In0.3125Ga0.6875P/AlAs on GaP(001)
functional: ML-HSE06 + SOC
remark: this method failed a lab check
valence band offset of In$_{0.3125}$Ga$_{0.6875}$P with respect to AlAs: 0.03 eV

Hg$_{0.3125}$Zn$_{0.6875}$S$_{0.1875}$Se$_{0.8125}$/Cd$_{0.4375}$Mg$_{0.5625}$S$_{0.25}$Se$_{0.75}$ heterostructure grown on InP(001)
functional: ML-HSE06 + SOC
remark: this method failed a lab check
valence band offset of Hg$_{0.3125}$Zn$_{0.6875}$S$_{0.1875}$Se$_{0.8125}$ with respect to Cd$_{0.4375}$Mg$_{0.5625}$S$_{0.25}$Se$_{0.75}$: 0.70 eV

ZnSTe (Te fraction 0.5625)/AlP heterostructure grown on Al$_{0.5}$Ga$_{0.5}$As(110)
functional: ML-HSE06 + SOC
remark: this method failed a lab check
valence band offset of ZnS$_{0.4375}$Te$_{0.5625}$ with respect to AlP: 0.50 eV

Hg$_{0.3125}$Zn$_{0.625}$Cd$_{0.0625}$S$_{0.625}$Se$_{0.375}$/ZnMgS (Zn fraction 0.9375) heterostructure grown on Hg$_{0.3125}$Zn$_{0.6875}$S$_{0.9375}$Se$_{0.0625}$(110)
functional: ML-HSE06 + SOC
remark: this method failed a lab check
valence band offset of Hg$_{0.3125}$Zn$_{0.625}$Cd$_{0.0625}$S$_{0.625}$Se$_{0.375}$ with respect to Zn$_{0.9375}$Mg$_{0.0625}$S: 0.57 eV

InGaP (In fraction 0.1875)/AlGaP (Al fraction 0.5) heterostructure grown on GaP$_{0.9375}$Sb$_{0.0625}$(001)
functional: ML-HSE06 + SOC
remark: this method failed a lab check
valence band offset of In$_{0.1875}$Ga$_{0.8125}$P with respect to Al$_{0.5}$Ga$_{0.5}$P: 0.34 eV

InGaAs (In fraction 0.6875)/ZnS$_{0.375}$Se$_{0.3125}$Te$_{0.3125}$ heterostructure grown on In$_{0.3125}$Ga$_{0.6875}$As(001)
functional: ML-HSE06 + SOC
remark: this method failed a lab check
valence band offset of In$_{0.6875}$Ga$_{0.3125}$As with respect to ZnS$_{0.375}$Se$_{0.3125}$Te$_{0.3125}$: 0.60 eV

InGaAs (In fraction 0.8125)/InAs heterostructure grown on In$_{0.875}$Ga$_{0.125}$As(110)
functional: ML-HSE06 + SOC
remark: this method failed a lab check
valence band offset of In$_{0.8125}$Ga$_{0.1875}$As with respect to InAs: -0.04 eV

GaP/Al$_{0.25}$Ga$_{0.75}$As$_{0.1875}$P$_{0.8125}$ heterostructure grown on AlP$_{0.75}$Sb$_{0.25}$(001)
functional: ML-HSE06 + SOC
remark: this method failed a lab check
valence band offset of GaP with respect to Al$_{0.25}$Ga$_{0.75}$As$_{0.1875}$P$_{0.8125}$: 0.09 eV

GaSb/In$_{0.6875}$Al$_{0.3125}$As$_{0.6875}$P$_{0.3125}$ heterostructure grown on GaSb(001)
functional: ML-HSE06 + SOC
remark: this method failed a lab check
valence band offset of GaSb with respect to In$_{0.6875}$Al$_{0.3125}$As$_{0.6875}$P$_{0.3125}$: 0.68 eV

In$_{0.25}$Ga$_{0.75}$As$_{0.8125}$Sb$_{0.1875}$/Zn$_{0.5625}$Mg$_{0.4375}$S$_{0.4375}$Te$_{0.5625}$ heterostructure grown on GaAs(110)
functional: ML-HSE06 + SOC
remark: this method failed a lab check
valence band offset of In$_{0.25}$Ga$_{0.75}$As$_{0.8125}$Sb$_{0.1875}$ with respect to Zn$_{0.5625}$Mg$_{0.4375}$S$_{0.4375}$Te$_{0.5625}$: 0.91 eV

AlGaAs (Al fraction 0.375)/InAlAs (In fraction 0.625) heterostructure grown on InAs$_{0.4375}$P$_{0.5625}$(001)
functional: ML-HSE06 + SOC
remark: this method failed a lab check
valence band offset of Al$_{0.375}$Ga$_{0.625}$As with respect to In$_{0.625}$Al$_{0.375}$As: 0.23 eV

Si0.0625Ge0.9375/Si0.9375Ge0.0625 on Si0.5Ge0.5(001)
functional: ML-HSE06 + SOC
remark: this method failed a lab check
valence band offset of Si$_{0.0625}$Ge$_{0.9375}$ with respect to Si$_{0.9375}$Ge$_{0.0625}$: 0.69 eV

SiGe (Ge fraction 0.96875)/In$_{0.0625}$Al$_{0.4375}$Ga$_{0.5}$P$_{0.75}$Sb$_{0.25}$ heterostructure grown on MgS(110)
functional: ML-HSE06 + SOC
remark: this method failed a lab check
valence band offset of Si$_{0.03125}$Ge$_{0.96875}$ with respect to In$_{0.0625}$Al$_{0.4375}$Ga$_{0.5}$P$_{0.75}$Sb$_{0.25}$: 0.74 eV

AlGaSb (Al fraction 0.25)/InPSb (Sb fraction 0.5) heterostructure grown on InAs(001)
functional: ML-HSE06 + SOC
remark: this method failed a lab check
valence band offset of Al$_{0.25}$Ga$_{0.75}$Sb with respect to InP$_{0.5}$Sb$_{0.5}$: 0.21 eV

Al$_{0.625}$Ga$_{0.375}$As$_{0.8125}$Sb$_{0.1875}$/In$_{0.25}$Al$_{0.125}$Ga$_{0.625}$As heterostructure grown on GaAs(001)
functional: ML-HSE06 + SOC
remark: this method failed a lab check
valence band offset of Al$_{0.625}$Ga$_{0.375}$As$_{0.8125}$Sb$_{0.1875}$ with respect to In$_{0.25}$Al$_{0.125}$Ga$_{0.625}$As: -0.03 eV

ZnSSe (Se fraction 0.8125)/GaP heterostructure grown on GaAs$_{0.5}$P$_{0.5}$(110)
functional: ML-HSE06 + SOC
remark: this method failed a lab check
valence band offset of ZnS$_{0.1875}$Se$_{0.8125}$ with respect to GaP: -0.53 eV

Hg$_{0.3125}$Cd$_{0.4375}$Mg$_{0.25}$S/GaAsSb (Sb fraction 0.375) heterostructure grown on GaAs(001)
functional: ML-HSE06 + SOC
remark: this method failed a lab check
valence band offset of Hg$_{0.3125}$Cd$_{0.4375}$Mg$_{0.25}$S with respect to GaAs$_{0.625}$Sb$_{0.375}$: -1.73 eV

In0.125Al0.6875Ga0.1875As/Ge on In0.5Al0.5P(110)
functional: ML-HSE06 + SOC
remark: this method failed a lab check
valence band offset of In$_{0.125}$Al$_{0.6875}$Ga$_{0.1875}$As with respect to Ge: -0.98 eV

In$_{0.3125}$Ga$_{0.6875}$As$_{0.5}$P$_{0.5}$/In$_{0.125}$Ga$_{0.875}$As$_{0.625}$P$_{0.375}$ heterostructure grown on InP(001)
functional: ML-HSE06 + SOC
remark: this method failed a lab check
valence band offset of In$_{0.3125}$Ga$_{0.6875}$As$_{0.5}$P$_{0.5}$ with respect to In$_{0.125}$Ga$_{0.875}$As$_{0.625}$P$_{0.375}$: -0.10 eV

InGaP (In fraction 0.6875)/Hg$_{0.5}$Zn$_{0.25}$Cd$_{0.25}$S$_{0.1875}$Se$_{0.8125}$ heterostructure grown on In$_{0.3125}$Al$_{0.6875}$As$_{0.9375}$P$_{0.0625}$(001)
functional: ML-HSE06 + SOC
remark: this method failed a lab check
valence band offset of In$_{0.6875}$Ga$_{0.3125}$P with respect to Hg$_{0.5}$Zn$_{0.25}$Cd$_{0.25}$S$_{0.1875}$Se$_{0.8125}$: -0.01 eV

AlAs0.125Sb0.875/MgS0.375Se0.625 on InP(001)
functional: ML-HSE06 + SOC
remark: this method failed a lab check
valence band offset of AlAs$_{0.125}$Sb$_{0.875}$ with respect to MgS$_{0.375}$Se$_{0.625}$: 2.47 eV

Ge/Si$_{0.75}$Ge$_{0.15625}$Sn$_{0.09375}$ heterostructure grown on GaAs(001)
functional: ML-HSE06 + SOC
remark: this method failed a lab check
valence band offset of Ge with respect to Si$_{0.75}$Ge$_{0.15625}$Sn$_{0.09375}$: 0.41 eV

CdSe/InAlAs (In fraction 0.875) heterostructure grown on AlP$_{0.3125}$Sb$_{0.6875}$(110)
functional: ML-HSE06 + SOC
remark: this method failed a lab check
valence band offset of CdSe with respect to In$_{0.875}$Al$_{0.125}$As: -0.75 eV

GaAs0.0625Sb0.9375/MgS on GaAs(001)
functional: ML-HSE06 + SOC
remark: this method failed a lab check
valence band offset of GaAs$_{0.0625}$Sb$_{0.9375}$ with respect to MgS: 2.54 eV